Estimated by a model fitted to DFT

[ML-estimated HSE06] B4 ZnO, P on Zn's site next to interstitial Be: binding energy (positive if they attract) (between neutral defects) = -0.19 eV